Surrogate-model predictions

A N_i interstitial beside a vacancy on the O site in monoclinic HfO2 in P21/c was studied in estimated HSE06 (remark: shallow levels aren't counted), where its transition level above valence band (+1/-1) equals 3.05 eV.